Estimated by a model fitted to DFT

compound & symmetry & system & method & pairing energy for neutral defects (isolated defects minus complex) [eV] \\
\hline
4H-SiC & P63mc & complex of substitutional P on the Si site and a Si vacancy & ML-HSE06 & 2.51 \\